a-Ga₅₇S₂₃Si₁₁Ge₉ | ML-r2SCAN+D3 (remark: a learned potential made the glass) | estimated gap without tail states: 1.66 eV
trigonal Hf₇B₁₀N₂ (#164), (011̄1) surface plane | ML-DFT-LDA | surface energy: 3.16 J/m2